Output of a DFT surrogate for possibly hypothetical materials

amorphous Al74Y22Lu4 oxide by ML-r2SCAN+rVV10 (remark: a learned potential made the glass) => elastic modulus (E) 134 GPa
amorphous W69Al18Mo13 by ML-r2SCAN meta-GGA (remark: a learned potential made the glass; the modulus is about 15% above a fully relaxed glass's) => elastic modulus (E) 210 GPa
glassy gallium magnesium tin oxide (Ga0.55Mg0.28Sn0.17O1.445) by ML-r2SCAN+rVV10 (remark: a learned potential made the glass) => elastic modulus (E) 123 GPa
amorphous Ir64Si36 by ML-r2SCAN meta-GGA (remark: a learned potential made the glass; the modulus is about 15% above a fully relaxed glass's) => elastic modulus (E) 164 GPa
melt-quenched amorphous Fe-K-Co (17 at.% K and 15 at.% Co, balance Fe) by ML-r2SCAN meta-GGA (remark: a learned potential made the glass; the modulus is about 15% above a fully relaxed glass's) => elastic modulus (E) 59 GPa
melt-quenched amorphous Ta-Ga-B-Ni (22 at.% Ga, 20 at.% B and 3 at.% Ni, balance Ta) by ML-r2SCAN meta-GGA (remark: a learned potential made the glass; the modulus is about 15% above a fully relaxed glass's) => elastic modulus (E) 184 GPa
glassy S-In (18 at.% In, balance S) by ML-r2SCAN+rVV10 (remark: a learned potential made the glass) => elastic modulus (E) 19.6 GPa
glassy IGO (Ga:In = 96:4) by ML-r2SCAN+rVV10 (remark: a learned potential made the glass) => elastic modulus (E) 118 GPa
amorphous Ge20Se70Te10 by ML-r2SCAN+rVV10 (remark: a learned potential made the glass) => elastic modulus (E) 13.8 GPa
glassy germanium niobium oxide (Ge0.7Nb0.3O2.15) by ML-r2SCAN+rVV10 (remark: a learned potential made the glass) => elastic modulus (E) 49.2 GPa
melt-quenched amorphous Fe-Ni-P (24 at.% Ni and 7 at.% P, balance Fe) by ML-r2SCAN meta-GGA (remark: a learned potential made the glass; the modulus is about 15% above a fully relaxed glass's) => elastic modulus (E) 140 GPa
glassy Ca-H-N-C (30 at.% H, 11 at.% N and 3 at.% C, balance Ca, ρ = 2.644 g/cm³) by ML-r2SCAN+rVV10 (remark: a learned potential made the glass) => elastic modulus (E) 63 GPa